Predictions of a model fitted to DFT for known or invented materials (not calculations).

1. cubic Ag (110) contact to rhombohedral Ba3W2O9 (11-20): ML-r2SCAN+rVV10 with HSE06 band edges (remark: this method failed a lab check) p-type Schottky barrier 3.15 eV
2. cubic HfRu (111) contact to monoclinic SrAl4O7 (100): ML-r2SCAN+rVV10 with HSE06 band edges (remark: this method failed a lab check) p-type Schottky barrier 4.55 eV
3. P63/mmc Sr(0001) on P63/mmc MoS2(0001): ML-r2SCAN+rVV10 with HSE06 band edges (remark: this method failed a lab check) p-type Schottky barrier 0.93 eV
4. TaN (10-11) [P-6m2] contact to monoclinic CaAl4O7 (20-1): ML-r2SCAN+rVV10 with HSE06 band edges (remark: this method failed a lab check) p-type Schottky barrier 4.77 eV